Estimated by a model fitted to DFT

When P-3m1 PdTe2(0001) on I4/mcm Mo5Si3(100) is calculated with ML-predicted r2SCAN+rVV10, the separation work is 2.46 J/m2.
We ran ML-predicted r2SCAN+rVV10 on Pm-3m CuAu3(111) on C2/m Pt3Si(11-1) and found that its separation work is 2.76 J/m2.
We ran ML-predicted r2SCAN+rVV10 on Pm3̄m KZnF₃(110) grown on P4̄m2 InGaAs₂(001) [zincblende (100)] and found that its separation work is 0.5 J/m2.
When Fm3̄m CrN(100) grown on P4/nmm PbClF(001) is calculated with ML-predicted r2SCAN+rVV10, the separation work is 0.58 J/m2.
When R-3m PdCoO2(0001) on P-3m1 MgAl2C2(0001) is calculated with ML-predicted r2SCAN+rVV10 (remark: this method failed a lab check: work of separation), the separation work is 3.91 J/m2.
We ran ML-predicted r2SCAN+rVV10 on P6₃mc Ru₇B₃(112̄0) grown on Pbcn AlTaO₄(010) (remark: this method failed a lab check: work of separation) and found that its separation work is 1.81 J/m2.
We ran ML-predicted r2SCAN+rVV10 on Pm3̄m BaMoO₃(110) grown on R3m NiS(022̄1) and found that its separation work is 1.26 J/m2.
When I4₁/amd Sn(110) grown on P6₃/mmc Sr(101̄1) is calculated with ML-predicted r2SCAN+rVV10, the separation work is 1.77 J/m2.
We ran ML-predicted r2SCAN+rVV10 on Im3̄m Na(110) grown on P4₂/mnm V₈N(100) and found that its separation work is 1.34 J/m2.
When P6/mmm AlB2(10-11) on Im-3m Ta(100) is calculated with ML-predicted r2SCAN+rVV10, the separation work is 3.85 J/m2.
We ran ML-predicted r2SCAN+rVV10 on I4/m Ti₅Te₄(110) grown on Imma BaAg₂(011) and found that its separation work is 0.74 J/m2.
We ran ML-predicted r2SCAN+rVV10 on Ibam SiSe₂(110) grown on Immm Rb₂PtS₂(011) and found that its separation work is 0.26 J/m2.
When P3̄m1 Cs₂PtC₂(101̄0) grown on I4̄2d ZnGeP₂(110) is calculated with ML-predicted r2SCAN+rVV10, the separation work is 0.46 J/m2.
When Pnma SrIn2O4(100) on I-4 BAsO4(100) is calculated with ML-predicted r2SCAN+rVV10, the separation work is 0.52 J/m2.
We ran ML-predicted r2SCAN+rVV10 on I4/mcm Zr₂Ni(101) grown on Fm3̄m Pt(100) and found that its separation work is 6.07 J/m2.
When SnO₂(101) covered by Fe(110) is calculated with ML-predicted r2SCAN+rVV10 (remark: this method failed a lab check: a work of adhesion's change between two substrates), the ideal work of separation (W_sep) is 2.9 J/m2.
When Fm-3m LaS(100) on Fm-3m PbF2(111) is calculated with ML-predicted r2SCAN+rVV10 (remark: this method failed a lab check: work of separation), the separation work is 0.97 J/m2.
When SrO(001) covered by Hf(0001) is calculated with ML-predicted r2SCAN+rVV10 (remark: this method failed a lab check: a work of adhesion's change between two substrates), the ideal work of separation (W_sep) is 1.28 J/m2.
We ran ML-predicted r2SCAN+rVV10 on Pm-3m HoTl(100) on P63mc GaN(10-10) (remark: this method failed a lab check: work of separation) and found that its separation work is 2.77 J/m2.
We ran ML-predicted r2SCAN+rVV10 on Fm3̄m Co₂MnSn(111) grown on Pm3̄m Ni₃Si(111) and found that its separation work is 4.06 J/m2.
When P6/mmm TaB₂(101̄2) grown on Cmcm NbB(010) is calculated with ML-predicted r2SCAN+rVV10, the separation work is 5.77 J/m2.
We ran ML-predicted r2SCAN+rVV10 on P6₃/mmc AuSn(101̄1) grown on Cmce KO(111) (remark: this method failed a lab check: work of separation) and found that its separation work is 0.57 J/m2.
We ran ML-predicted r2SCAN+rVV10 on Fd3̄m HfMo₂(111) grown on Fm3̄m Rh(111) and found that its separation work is 5.98 J/m2.
We ran ML-predicted r2SCAN+rVV10 on Ti-terminated Ti₅Si₃(101̄1) covered by Cu(001) (remark: this method has passed no lab check, and failed one on pairs that react) and found that its ideal work of separation (W_sep) is 3.3 J/m2.